orthorhombic Ca1 In4 S7 in Pmn2_1, no. 31, In_Ca defect
functional: ML-r2SCAN with HSE06 band edges
remark: further charges may be stable
transition level above valence band (0/-1): 1.88 eV